Output of a DFT surrogate for possibly hypothetical materials

ML-r²SCAN predicts that BrIPb in No. 62 has a r2SCAN high-frequency relative permittivity of 6.28.
ML-r²SCAN gives the (110) face of HfMoO₅ in No. 15 an ionization potential (IP) of 8.48 eV.
ML-PBE0 gives Lu₃Al₅O₁₂ (lutetium aluminium garnet) in No. 230 a static dielectric constant ε0 of 11.6.
ML-LAK predicts that Ge₂LiNa₂V in No. 123 has a predicted band gap of 0.00 eV.